These calculated values have been blurred a little, so none is exact

## monoclinic HfO2 (P21/c), F_O-Sc_Hf complex
approximate HSE06 results
remark: at or just beyond a band edge in HSE06
ε(-1/-2) referenced to the valence band edge: 5.85 eV

## theta-Al2O3 (C2/m), Hf-on-Al substitution and the Mg_Al substitutional defect on neighbouring sites
approximate HSE06 results
thermodynamic -1/-2 level above the valence band: 6.25 eV

## α-quartz SiO2, interstitial O
approximate HSE06 results
transition level above valence band (+1/0): 1.52 eV

## Hf0.5Zr0.5O2 in hafnia's polar orthorhombic form, with Hf and Zr in alternate (001) planes, Ta_Hf-V_Zr complex
approximate HSE06 results
remark: Ta_Hf–v_Zr can rearrange into a lower defect
ε(-3/-4) above the valence band maximum: 5.44 eV

## diamond cubic Si (Fd-3m), Bi substituting for Si in the first coordination shell of the Cl_i defect
approximate HSE06 results
remark: Bi_Si–Cl_i(+2) is lower with its parts further apart
+2/0 thermodynamic level (from VBM): 0.78 eV